Output of a DFT surrogate for materials that may not exist (not simulated directly)

Calculations on CdF6NiTl2 (space group Fm-3m) with ML-r2SCAN+U yield a splitting between the lowest CB and the next like-spin CB of 0.40 eV.

With ML-r2SCAN shifted to the HSE06 gap with spin–orbit coupling, we obtain for Br7RbY2 (space group P-1) an ideal solar cell efficiency η (thickness L = 0.5 μm, direct absorption) of 0.0 %.